These calculated values have been blurred a little, so none is exact.

The ε(2+/0) − Ev obtained with approximate PBE0 for O on N's site next to a vacancy of N in BN (F-43m) (remark: O_N–v_N can rearrange into a lower defect) is about 2.98 eV.
The short answer is that the approximate r²SCAN free energy change per solute atom on segregation from the bulk to grain boundaries for a solid solution of lithium in titanium at a temperature of 550 K is about -0.15 eV.
Property: ΔEm ([0 0 1] direction); system: Co migration by the interstitial mechanism in GeO2 (P3121, α-quartz, charge +2, unpaired electrons: 3); approximate HSE value: 0.80 eV.
Result for Hf-site Ca paired with Hf-site W in monoclinic HfO2 (P2_1/c) (remark: the host may rearrange around Ca_Hf–W_Hf(+2); the host may rearrange around Ca_Hf(0)), approximate HSE level, pairing energy (isolated defects minus complex) for Ca_Hf^0 + W_Hf^2+ -> (Ca_Hf–W_Hf)^2+: 0.56 eV.
Applied to migration of the B interstitial in Si (singly positive), approximate HSE gives the migration energy (Em) for three-dimensional transport as about 1.05 eV.
The approximate r²SCAN value of the interfacial segregation energy relative to bulk Si0.75Ge0.25 for Bi in place of Ge or Si at the interface of Si0.75Ge0.25 on Si(001) (0.84×10¹⁴ per cm²) (remark: the alloy is an ordered stand-in) is about -0.04 eV.
According to approximate r2SCAN with HSE06 band edges, the p-type barrier height for LaCu2 on CdTe(110) (remark: this method failed its lab check) equals about 0.70 eV.
